# Predictions of a model fitted to DFT for materials that may not exist (not first-principles results)

When the Ca–Sb antisite pair in Ca4SSb2 in I4/mmm, tetragonal (charge: 0) is calculated with ML-r2SCAN+rVV10, the energy to exchange two nearby atoms is 6.42 eV.

When the Tl–Os antisite pair in Os3Tl in Fm-3m, cubic (charge: 0) is calculated with ML-DFT (r2SCAN), the energy to exchange two nearby atoms is 1.43 eV.

We ran ML-DFT (r2SCAN) on the Mg–V antisite pair in Co2MgV3 in P6422, hexagonal (charge: 0) and found that its energy to exchange two nearby atoms is 0.69 eV.

We ran ML-r2SCAN+rVV10 on the Cs–O antisite pair in Cs3O4Ta in Pmmn, orthorhombic (charge: 0) and found that its energy to exchange two nearby atoms is 4.95 eV.

When the Pd–P antisite pair in P2Pd2Sr in I4/mmm, tetragonal (charge: 0) is calculated with ML-DFT (r2SCAN), the energy to exchange two nearby atoms is 1.73 eV.

We ran ML-DFT (r2SCAN) on the Na–Zn antisite pair in Na2Se4SiZn in Pmn21, orthorhombic (charge: 0) and found that its energy to exchange two nearby atoms is 0.76 eV.

When the Pd–Ti antisite pair in PPdTi4 in P4/mcc, tetragonal (charge: 0) is calculated with ML-DFT (r2SCAN), the energy to exchange two nearby atoms is 1.18 eV.

We ran ML-DFT (r2SCAN) on the Cr–Si antisite pair in CrSi2Ta in Pbam, orthorhombic (charge: 0) and found that its energy to exchange two nearby atoms is 2.01 eV.